Predictions of a model fitted to DFT for known or invented materials:

[ML-r2SCAN with HSE06 band edges] HfH₂ in contact with 6H-SiC(0001̄) (remark: this method failed a lab check): n-type Schottky barrier = 1.45 eV
[ML-r2SCAN with HSE06 band edges] ScGa2 on c-BN(001) (remark: this method failed a lab check): n-type Schottky barrier = 3.09 eV
[ML-r2SCAN with HSE06 band edges] LaPt₂ in contact with SiGe(100) (remark: this method failed a lab check): n-type Schottky barrier = 0.58 eV
[ML-r2SCAN with HSE06 band edges] ZrRu₂ in contact with CdTe(110) (remark: this method failed a lab check): n-type Schottky barrier = -0.05 eV
[ML-r2SCAN with HSE06 band edges] Mg in contact with GaN(0001) (remark: this method failed a lab check): n-type Schottky barrier = 0.75 eV
[ML-r2SCAN with HSE06 band edges] TiZn₃ in contact with Si(100) (remark: this method failed a lab check): n-type Schottky barrier = 0.29 eV
[ML-r2SCAN with HSE06 band edges] CoAl in contact with Ge(100) (remark: this method failed a lab check): n-type Schottky barrier = 0.53 eV
[ML-r2SCAN with HSE06 band edges] Pt in contact with H-terminated diamond(110) (remark: this method failed a lab check): n-type Schottky barrier = 4.91 eV